Machine-learning estimates for known or invented materials (not simulated directly)

compound  space group  theory  shear modulus [GPa]
tetragonal HfNiPd₂Cu₂In₂  P4̄m2  ML-r2SCAN meta-GGA  34.2
tetragonal YMnRuC₂  I4̄m2  ML-r2SCAN meta-GGA  66
cubic YCoMg₂  Fm3̄m  ML-r2SCAN meta-GGA  28.9
Ba7GeN6  Pbcn  ML-r2SCAN meta-GGA  23.1